Estimates, from a fitted model

For each compound: ML-estimated Debye temperature Θ_D [K]; ML-estimated volume per atom V₀ [Å³]
Hf6In5Ga [Immm] 254 21
Ga16Co27Pd57 321 13.8
Nb3P 377 16.3
Mg3Sb0.2985As1.194Bi0.4975Te0.01 247 24
In2Zn4Se2S5 259 23
Ir2CaSi2 344 16.5
OsW6Fe6 394 13.3
Ti0.95Ta0.05 355 17.6